Crystal & Space group & System & Theory & Remark & Result \\
\hline
Al$_2$BiSb & P-4m2, tetragonal & - & ML-r²SCAN+rVV10 & - & shear modulus 29 GPa \\
Nb(110) on Zr-ended SrZrO3(010) (orthorhombic perovskite structure) & - & - & ML-r²SCAN+rVV10 & this method failed a lab check & work of separation W$_{sep}$ 1.8 J/m^2 \\
a-La$_{24.7}$Si$_{12.7}$O$_{62.5}$ & - & - & ML-r²SCAN+rVV10 & a learned potential made the glass & E 78 GPa \\
Ni2B on Si(110) & - & - & ML-r²SCAN with HSE06 band edges & this method failed a lab check & electron barrier height 0.5 eV \\
Zr2TiPd9 & P4/mmm & - & ML-r2SCAN & - & bulk resistivity at room temperature 19 μΩ-cm \\
interface of Ga$_{0.125}$Al$_{0.875}$N with Mg$_{0.125}$Cd$_{0.25}$Zn$_{0.625}$O grown on GaN(0001) & - & - & ML-HSE06 + SOC & this method failed a lab check & conduction band offset ΔE$_c$ (positive if lower in Al$_{0.875}$Ga$_{0.125}$N) -1.6 eV \\
MgNb2O6 & Pbcn & Fe on Mg's site & ML-HSE06 & further charges may be stable & trap level E$_t$ − E$_v$ (+/0) 3.1 eV \\
P-4m2 HgCdTe$_2$(112) [zincblende (110)]/P-3m1 Hf$_2$N$_2$S(01-11) interface & - & - & ML-r²SCAN+rVV10 & this method failed a lab check & work of separation W$_{sep}$ 0.4 J/m^2 \\
Hg0.1875Cd0.8125S/Al0.8125Ga0.1875As0.3125P0.6875 on InAs0.6875P0.3125(110) & - & - & ML-HSE06 + SOC & this method failed a lab check & valence band offset ΔE$_v$ (positive if lower in Al$_{0.8125}$Ga$_{0.1875}$As$_{0.3125}$P$_{0.6875}$) -0.9 eV \\
PuH$_2$CAs$_2$O$_6$ & C2/m, monoclinic & - & ML-r2SCAN & - & predicted band-gap energy 1.3 eV \\
two-layer Ga$_2$Te$_5$ slab & - & - & ML-r²SCAN+rVV10 & this method failed a lab check & ideal work of separation 0.28 J/m^2 \\
a-Nb$_{15.9}$Zr$_{9.6}$Ca$_{7.6}$O$_{66.8}$ & - & - & ML-r²SCAN with HSE06's shift & a learned potential made the glass; this method failed a lab check & predicted Tauc-plot optical bandgap 4.5 eV \\
amorphous SiO2/HfO2 with an oxide layer of 75% Sm and 25% Pr & - & - & ML-r2SCAN & a learned potential made the glass; this method failed a lab check; the HfO2 is largely crystalline & ΔVt -0.53 V \\
Sb & R-3m & dilute Ti solute & ML-r²SCAN+rVV10 & - & dissolution energy from the elemental solute 0.7 eV \\
interface of Ga$_{0.375}$Al$_{0.625}$Sb with Ga$_{0.0625}$Al$_{0.9375}$Sb grown on Al$_{0.875}$Ga$_{0.125}$As$_{0.4375}$Sb$_{0.5625}$(001) & - & - & ML-HSE06 + SOC & this method failed a lab check & conduction band offset ΔE$_c$ (positive if lower in Al$_{0.625}$Ga$_{0.375}$Sb) -0.1 eV \\
amorphous Ti72Ni28 oxide & - & - & ML-r²SCAN with HSE06's shift & a learned potential made the glass; this method failed a lab check & predicted Tauc-plot optical bandgap 3.9 eV \\